ML-r2SCAN+rVV10 predicts that Ga27Ge5Se13Te55 glass (remark: a learned potential made the glass) has a formation energy of -0.22 eV per atom.
ML-r2SCAN+rVV10 predicts that Si0.75Al0.25OxNy glass (N/(N+O) = 0.16) (remark: a learned potential made the glass) has a formation energy of -2.64 eV per atom.
ML-r2SCAN+rVV10 gives Ge54S33Sb7Si6 glass (remark: a learned potential made the glass) a formation energy of -0.08 eV per atom.
ML-r2SCAN+rVV10 gives Zn0.61Y0.26Sn0.13O1.26 glass (remark: a learned potential made the glass) a formation energy of -2.23 eV per atom.
ML-r2SCAN+rVV10 gives W0.77Si0.23O2.77 glass (remark: a learned potential made the glass) a formation energy of -2.35 eV per atom.
ML-r2SCAN+rVV10 predicts that B0.76Si0.24O1.62 glass (remark: a learned potential made the glass) has a formation energy of -2.64 eV per atom.
ML-r2SCAN+rVV10 gives amorphous Ga34N27H39 at 2.530 g/cm³ (remark: a learned potential made the glass) a formation energy of -0.30 eV per atom.
ML-r2SCAN+rVV10 gives Ge11S23Te66 glass (remark: a learned potential made the glass) a formation energy of 0.02 eV per atom.